According to ML-r²SCAN+rVV10, Y2MoN2 [Pnma, no. 62] has a shear elastic modulus of 96 GPa.

At the ML-r²SCAN+rVV10 level, Tl2MnCl4 [I4/mmm, no. 139] shows a shear elastic modulus of 11 GPa.

At the ML-r2SCAN level, BePd6S12 [C2/m, no. 12] shows a shear elastic modulus of 22 GPa.

According to ML-r2SCAN, Zr2Cr [R3m, no. 160] has a shear elastic modulus of 33 GPa.

According to ML-r²SCAN+rVV10, potassium metaphosphate [Pbcm, no. 57] has a shear elastic modulus of 19 GPa.

According to ML-r²SCAN+rVV10, CsMnUS3 [Cmcm] has a shear elastic modulus of 20 GPa.

According to ML-r2SCAN, dipotassium disilicate [Pbam, no. 55] has a shear elastic modulus of 22 GPa.

At the ML-r2SCAN level, BaCa2ZnS4 [Cmcm, no. 63] shows a shear elastic modulus of 31 GPa.

At the ML-r2SCAN level, Mg3Co4Al7 [C2/m, no. 12] shows a shear elastic modulus of 52 GPa.

According to ML-PBEsol, ThPN3 [Pmn21, no. 31] has a shear elastic modulus of 87 GPa.

At the ML-r2SCAN level, TiNi9Zn2 [P4/mmm, no. 123] shows a shear elastic modulus of 90 GPa.

According to ML-r2SCAN, Ag3RhHfO5 [Cc, no. 9] has a shear elastic modulus of 31 GPa.

According to ML-r²SCAN+rVV10, Si2Te2I [P-1] has a shear elastic modulus of 9 GPa.

At the ML-r2SCAN level, Y2Pd3AuGe4 [P-4m2, no. 115] shows a shear elastic modulus of 30 GPa.

At the ML-r2SCAN level, MoCrGaC [P63mc, no. 186] shows a shear elastic modulus of 109 GPa.

According to ML-r2SCAN, Nb2Pt2Cu2InSi [P-4m2, no. 115] has a shear elastic modulus of 36 GPa.